compound, space group, case, theory, remark, result
amorphous Si48Hf28Al24 oxide, -, -, ML-DFT-r2SCAN, a learned potential made the glass, static dielectric constant 7.6
C₁₁H₈Li₂S, "C2/c, No. 15", -, ML-r2SCAN+rVV10, -, electron effective mass 3.3 m_e
BaLaAgTe2S, Cmcm, La vacancy, ML-r2SCAN+rVV10 with HSE06 band edges, further charges may be stable, (+1/0) CTL above the VBM 0.46 eV
SiAs₄Se₈, "F4̄3m, No. 216", "N_As, in the growth limit that most favours this defect", ML-r2SCAN+rVV10 with HSE06 band edges, further charges may be stable, formation energy for EF in the middle of the band gap 2.46 eV
Ba₅Ag₂As₅Au₃, "P6̄2m, No. 189", -, ML-DFT-r2SCAN, without LO-TO splitting, highest Γ-point phonon frequency 186 cm^-1
YGa₃, "Pm3̄m, No. 221", (111) slab, ML-DFT-r2SCAN, -, surface energy 0.85 J/m2
Nd2YIn, P4/mmm, -, ML-DFT-r2SCAN, 4f levels left out, estimated VBM–CBM gap 0.00 eV
PtSi₂, "Cmce, No. 64", (100) slab, ML-DFT-r2SCAN, -, surface energy 0.95 J/m2
P4Se2S, P-1, -, ML-r2SCAN+D4, -, bulk modulus 11.4 GPa
KAl₇Si₂F₃₀, "C2/c, No. 15", -, "ML-r2SCAN, quasi-harmonic to first order", -, average linear CTE at 300 K (r2SCAN) 17.2 ppm/K
YZnAsO, "P4/nmm, No. 129", -, ML-DFT-r2SCAN, -, mean κ_lat at 300 K with no phonon–isotope scattering (r2SCAN phonon BTE) 5.5 W m-1 K-1
K5SrTaP4, Cc, -, ML-r2SCAN+rVV10, -, enthalpy of formation -0.74 eV per atom
Ti3B4C, R-3m, "neutral Ti vacancy, Ti-rich", ML-DFT-r2SCAN, -, defect formation energy 5.45 eV
Pd, "P6₃/mmc, No. 194", antimony dissolved at low concentration, ML-DFT-r2SCAN, -, ΔH_sol (elemental solute reference) -1.60 eV
Ca₂Sc₂O₅, "Pnna, No. 52", "Sc_O, in the growth limit that most favours this defect", ML-r2SCAN with HSE06 band edges, further charges may be stable, formation energy for EF in the middle of the band gap 1.47 eV
glassy BaSbTeS (atomic ratio Ba:Sb:Te:S = 9:29:44:18), -, -, ML-r2SCAN+rVV10, a learned potential made the glass, density 5.36 g/cm^3